Predictions of a model fitted to DFT for possibly hypothetical materials (not simulated directly)

Task: estimate the ML-r2SCAN result for SrP₂ (P2₁/c, #14).
Answer: electronic contribution to the dielectric constant 8.4

Task: estimate the ML-r2SCAN result for V₃NiGa₂C₂ (P3m1, #156).
Answer: compression modulus 190 GPa